Machine-learning estimates for real and hypothetical materials:

[ML-PBEsol] ZrV6Ge6 (zirconium vanadium germanide) (P6/mmm, hexagonal), (10-12) surface: E_vac − EF = 4.17 eV
[ML-r2SCAN with HSE06's shift] amorphous Si73W14Ca13 oxide (remark: a learned potential made the glass; this method failed a lab check): estimated optical band gap (Tauc) = 4.81 eV
[ML-r2SCAN] Mg8In8CuPt7Au8 (F-43m): estimated electronic band gap = 0.00 eV
[ML-r2SCAN with HSE06 band edges] CaTiO3 (R-3), interstitial O (remark: further charges may be stable): charge-state transition level (+/0) referenced to the VBM = 1.23 eV
[ML-r2SCAN] F dissolved in Co at 500 K: free energy change per solute atom on segregation from the bulk to grain boundaries = -1.31 eV
[an ML model of a learned potential] amorphous Al0.6Si0.4O1.434N0.177: ρ_mass = 2.70 g/cm3
[ML-r2SCAN] Rh3Mo2N4 (rhodium molybdenum nitride) (P-31m, trigonal): estimated electronic band gap = 0.00 eV
[ML-r2SCAN] Ti7Zn2Co2Rh (P4/mmm): shear modulus G = 67 GPa
[ML-HSE06+SOC] CdS0.25Te0.75–Cd0.875Mg0.125Se0.375Te0.625 heterointerface, strained to CdTe (001) (remark: this method failed a lab check): conduction-band edge of Cd0.875Mg0.125Se0.375Te0.625 above that of CdS0.25Te0.75 = 0.08 eV
[ML-HSE06] CaBa2B2C4 (R-3m, rhombohedral): estimated electronic band gap = 0.00 eV
[ML-r2SCAN+rVV10] P6/mmm YSi2(10-11) on Fm-3m SrO(100) (remark: this method failed a lab check): work of separation = 0.80 J/m²
[ML-r2SCAN+rVV10] Pt2AgCu3Ba6N3 (P2_1/m, monoclinic): formation enthalpy = -0.53 eV atom⁻¹